Estimates for ideal, clean interfaces

1. YGe3(021) [Cmcm]/Cu2GeTe3(101) [Imm2] interface: surrogate r²SCAN+rVV10 work of separation 1.15 J/m²
2. Cu3Au(111) [Pm-3m]/Cr3Si(100) [Pm-3n] interface: surrogate r²SCAN+rVV10 work of separation 3.4 J/m²
3. Ti2GaC(0001) [P63/mmc]/PtP2(110) [Pa-3] interface: surrogate r²SCAN+rVV10 (remark: this method failed a lab check: work of separation) work of separation 4.31 J/m²
4. I23 Bi12SiO20(100) on Fm-3m NaI(100): surrogate r²SCAN+rVV10 work of separation 0.47 J/m²
5. NdMg2(110) [Fd-3m]/RuAl(100) [Pm-3m] interface: surrogate r²SCAN+rVV10 work of separation 4.17 J/m²
6. Im-3m Cr(100) on P4/nmm LaSF(001): surrogate r²SCAN+rVV10 (remark: this method failed a lab check: work of separation) work of separation 1.44 J/m²
7. CdZnTe2(112) [P-4m2] [zincblende (110)]/CaCN2(01-12) [R-3m] interface: surrogate r²SCAN+rVV10 work of separation 0.36 J/m²
8. Im-3m Li(110) on I4/mcm Co2B(101): surrogate r²SCAN+rVV10 work of separation 2.61 J/m²
9. YPt3(110) [Pm-3m]/Ir(100) [Fm-3m] interface: surrogate r²SCAN+rVV10 work of separation 4.51 J/m²
10. Nb4AlC3(0001) [P63/mmc]/RbErS2(0001) [R-3m] interface: surrogate r²SCAN+rVV10 (remark: this method failed a lab check: work of separation) work of separation 0.37 J/m²
11. YSi2(10-10) [P6/mmm]/SrBi2Ta2O9(100) [Cmc21] interface: surrogate r²SCAN+rVV10 (remark: this method failed a lab check: work of separation) work of separation 2.1 J/m²
12. SrNbO3(010) [Pnma]/ZnGa2Se4(001) [I-4] interface: surrogate r²SCAN+rVV10 (remark: this method failed a lab check: work of separation) work of separation 1.8 J/m²
13. Cmcm CaAg(001) on P6/mmm LaCu2(10-11): surrogate r²SCAN+rVV10 work of separation 1.61 J/m²
14. KMgF3(100) [Pm-3m]/MnO2(100) [P42/mnm] interface: surrogate r²SCAN+rVV10 work of separation 0.95 J/m²
15. P63/mmc Lu(0001) on P42/mnm Ti2N(111): surrogate r²SCAN+rVV10 work of separation 3.16 J/m²
16. Pm-3m Sr3SnO(100) on Fm-3m DyH2(111): surrogate r²SCAN+rVV10 work of separation 0.95 J/m²